Machine-learning estimates, not calculations

{"compound": "alpha-Al2O3", "space_group": "R-3c", "system": "defect pair of iodine at the oxygen position and an oxygen self-interstitial", "method": "estimated hybrid DFT (HSE06)", "remark": "shallow levels aren't counted", "(+2/+1) level's depth below the conduction band minimum [eV]": 7.14}
{"compound": "4H-SiC", "space_group": "P6_3mc", "system": "defect pair of a carbon monovacancy and a silicon self-interstitial", "method": "ML-hybrid DFT (HSE06)", "remark": "shallow levels aren't counted", "(+3/+2) level's depth below the conduction band minimum [eV]": 2.95}
{"compound": "rutile GeO2", "system": "defect pair of cadmium at the germanium position and tellurium at the oxygen position", "method": "estimated hybrid DFT (HSE06)", "remark": "shallow levels aren't counted", "(0/-1) level's depth below the conduction band minimum [eV]": 1.65}
{"compound": "2H-WSe2", "system": "defect pair of lithium at an interstitial site and lithium at an interstitial site", "method": "surrogate hybrid DFT (HSE06)", "remark": "shallow levels aren't counted", "(+2/0) level's depth below the conduction band minimum [eV]": 0.02}
{"compound": "monoclinic HfO2", "space_group": "P21/c", "system": "Ca on Hf's site next to P on O's site", "method": "estimated hybrid DFT (HSE06)", "remark": "shallow levels aren't counted", "(+5/+3) level's depth below the conduction band minimum [eV]": 4.42}
{"compound": "diamond cubic Si", "system": "defect pair of a substitutional gold atom and a substitutional tungsten atom", "method": "ML-predicted hybrid DFT (HSE06)", "remark": "shallow levels aren't counted", "(0/-1) level's depth below the conduction band minimum [eV]": 0.14}
{"compound": "cubic BN", "system": "defect pair of aluminum at the boron position and nickel at an interstitial site", "method": "ML-hybrid DFT (HSE06)", "remark": "shallow levels aren't counted", "(0/-1) level's depth below the conduction band minimum [eV]": 0.63}
{"compound": "cubic Y2O3", "system": "defect pair of potassium at an interstitial site and an oxygen self-interstitial", "method": "ML-estimated hybrid DFT (HSE06)", "remark": "shallow levels aren't counted", "(+1/-1) level's depth below the conduction band minimum [eV]": 3.93}
{"compound": "zincblende GaAs", "system": "defect pair of sodium at the gallium position and an arsenic self-interstitial", "method": "surrogate hybrid DFT (HSE06)", "remark": "shallow levels aren't counted", "(0/-1) level's depth below the conduction band minimum [eV]": 0.73}
{"compound": "2H-MoS2", "space_group": "P6_3/mmc", "system": "defect pair of carbon at the sulfur position and germanium at the molybdenum position", "method": "ML-hybrid DFT (HSE06)", "remark": "shallow levels aren't counted", "(-1/-2) level's depth below the conduction band minimum [eV]": 0.52}
{"compound": "α-quartz SiO2", "system": "defect pair of gallium at the silicon position and lutetium at the silicon position", "method": "ML-predicted hybrid DFT (HSE06)", "remark": "shallow levels aren't counted", "(+1/0) level's depth below the conduction band minimum [eV]": 7.02}
{"compound": "beta-Si3N4", "space_group": "P6_3/m", "system": "defect pair of tin at the silicon position and chromium at an interstitial site", "method": "ML-estimated hybrid DFT (HSE06)", "remark": "shallow levels aren't counted", "(+3/+2) level's depth below the conduction band minimum [eV]": 5.67}